Estimated by a model fitted to DFT

compound; space group; system; theory; remark; result
α-Al2O3; -; Be on Al's site next to interstitial H; ML-predicted HSE06; shallow levels aren't counted; (0/-2) level measured from the valence band maximum 6.25 eV
monoclinic HfO2; P21/c; substitutional B on the Hf site and the Mn_Hf substitutional defect on neighbouring sites; ML-HSE06; shallow levels aren't counted; thermodynamic charge transition level (+3/+2) from the valence band 0.18 eV
4H-SiC; P63mc; complex of Ti substituting for Si and one C atom in place of a host Si atom at nearest-neighbour separation; ML-predicted HSE06; shallow levels aren't counted; (0/-1) level measured from the valence band maximum 2.83 eV
wurtzite GaN; -; magnesium on the gallium site next to a missing gallium atom; estimated HSE06; shallow levels aren't counted; transition level above valence band (-3/-4) 2.92 eV